# Learned estimates of DFT results for real and hypothetical materials (not simulated directly)

At the ML-r2SCAN level, Si₀.₉₅Sn₀.₀₅O₁.₂₆₃N₀.₄₉₁ glass (remark: a learned potential made the glass) shows a static dielectric constant of 5.49.

According to ML-HSE06 + spin-orbit coupling, ZnₓMg₁₋ₓS (x = 0.1875)/Si₁₋ₓGeₓ (x = 0.90625) grown on CdSe(110) (remark: this method failed a lab check) has a hole barrier from Zn₀.₁₈₇₅Mg₀.₈₁₂₅S into Si₀.₀₉₃₇₅Ge₀.₉₀₆₂₅ of -2.22 eV.